Al2B4O9 (Pm) by ML-r2SCAN shifted to the HSE06 gap -> predicted absorption edge offset above E_g 0.869 eV
HfLa₂IrCu₂Al₃ (No. 1) by ML-DFT (r2SCAN) -> ν 0.330